Properties predicted by machine learning for possibly hypothetical materials.

- cubic In7Sn (Fm-3m, no. 225): ML-r2SCAN meta-GGA reflectivity at 633 nm 89 %